None of the values below was calculated or measured; each is a machine-learned estimate of what the named method would yield. Some random noise has been added.

Modelling interstitial Sc adjacent to a single F interstitial in bulk hexagonal BN with ML-predicted HSE06, one finds that the binding energy (cost of moving the two defects far apart, all species neutral) is 5.3 eV.
Density functional theory with ML-predicted HSE06 puts the pair binding energy (neutral charge states, negative if unbound) for SiGe with one Ni atom in an interstitial position sitting right next to an extra Au atom between lattice sites at 0.9 eV.
If ML-predicted HSE06 is used for the Na interstitial and S at a site normally held by O in adjacent positions in the quartz-type GeO2 lattice, the resulting pairing energy (isolated neutral defects minus neutral pair, positive if bound) is 0.0 eV.
Within the ML-predicted HSE06 approximation, the binding energy (separated minus paired, all defects neutral) for the first-neighbour pair formed by the Ge-on-W substitution and a single Bi atom replacing Se in bulk 2H-WSe2 takes the value 0.46 eV.
The table lists the ML-predicted r2SCAN interfacial work of separation for the Au(111)/BaWO4(001) (scheelite structure) junction incorporating 1.2e15 atoms/cm² of S (remark: not checked against measurements) as 0.12 J/m².
For the N interstitial placed at the Li-on-Si(001) interface (remark: an idealized interface), the interface segregation energy expected from ML-predicted r2SCAN is about -1.8 eV.
For Sr(001) deposited over 8.3 atoms/nm² of O on rock salt-type ZrN(110) (remark: not checked against measurements), the relaxed separation energy per unit area at the ML-predicted r2SCAN level of theory is 2.06 J/m2.
